Learned estimates of DFT results for possibly hypothetical materials.

We ran ML-r2SCAN with HSE06's shift on a-(SiO₂)₀.₈₁(HfO₂)₀.₁₉ (remark: a learned potential made the glass; this method failed a lab check) and found that its predicted Tauc gap energy ET is 6.4 eV. We ran ML-r2SCAN with HSE06's shift on amorphous Ge13S82Te5 (remark: a learned potential made the glass; this method failed a lab check) and found that its predicted Tauc gap energy ET is 2.0 eV. When a-Ge₁₅Si₆Te₄₆S₃₃ is calculated with ML-r2SCAN with HSE06's shift (remark: a learned potential made the glass; this method failed a lab check), the predicted Tauc gap energy ET is 0.9 eV. We ran ML-r2SCAN with HSE06's shift on a-Si₀.₅₃Ba₀.₂₇B₀.₂O₀.₉₃₇N₀.₄₆₂ (remark: a learned potential made the glass; this method failed a lab check) and found that its predicted Tauc gap energy ET is 4.9 eV. We ran ML-r2SCAN with HSE06's shift on a-Al₀.₅₇Y₀.₄₃O₀.₅₄₃N₀.₆₃₈ (remark: a learned potential made the glass; this method failed a lab check) and found that its predicted Tauc gap energy ET is 3.7 eV. We ran ML-r2SCAN with HSE06's shift on amorphous 65.3Y₂O₃·34.7TiO₂ (remark: a learned potential made the glass; this method failed a lab check) and found that its predicted Tauc gap energy ET is 4.6 eV. We ran ML-r2SCAN with HSE06's shift on amorphous 25Ta₂O₅·40MgO·26.2GeO₂·8.8TeO₂ (remark: a learned potential made the glass; this method failed a lab check) and found that its predicted Tauc gap energy ET is 4.8 eV. We ran ML-r2SCAN with HSE06's shift on amorphous 81.5BaO·8.7Y₂O₃·9.8HfO₂ (remark: a learned potential made the glass; this method failed a lab check) and found that its predicted Tauc gap energy ET is 4.0 eV. We ran ML-r2SCAN with HSE06's shift on amorphous 24.2Lu₂O₃·42.2TiO₂·33.5HfO₂ (remark: a learned potential made the glass; this method failed a lab check) and found that its predicted Tauc gap energy ET is 4.4 eV. When amorphous 31.6Al₂O₃·51.3ZrO₂·17.1HfO₂ is calculated with ML-r2SCAN with HSE06's shift (remark: a learned potential made the glass; this method failed a lab check), the predicted Tauc gap energy ET is 5.4 eV. When amorphous 30.9B₂O₃·37.4SiO₂·18.7K₂O·13Al₂O₃ is calculated with ML-r2SCAN with HSE06's shift (remark: a learned potential made the glass; this method failed a lab check), the predicted Tauc gap energy ET is 6.7 eV. When a-Si₀.₇₅P₀.₂₅O₁.₆₅₃N₀.₃₁₅ is calculated with ML-r2SCAN with HSE06's shift (remark: a learned potential made the glass; this method failed a lab check), the predicted Tauc gap energy ET is 6.2 eV. When amorphous Sn44In37Al19 oxide is calculated with ML-r2SCAN with HSE06's shift (remark: a learned potential made the glass; this method failed a lab check), the predicted Tauc gap energy ET is 2.5 eV. When a-Ag₂₇Y₂₆Sb₉Se₃₈ is calculated with ML-r2SCAN with HSE06's shift (remark: a learned potential made the glass; this method failed a lab check), the predicted Tauc gap energy ET is 1.5 eV. We ran ML-r2SCAN with HSE06's shift on a-Hf₀.₆₂B₀.₂₈Ta₀.₁O₁.₁₄₁N₀.₅₁₃ (remark: a learned potential made the glass; this method failed a lab check) and found that its predicted Tauc gap energy ET is 3.7 eV. When amorphous Sc59C37Hf4 oxynitride with 43% N is calculated with ML-r2SCAN with HSE06's shift (remark: a learned potential made the glass; this method failed a lab check), the predicted Tauc gap energy ET is 3.8 eV.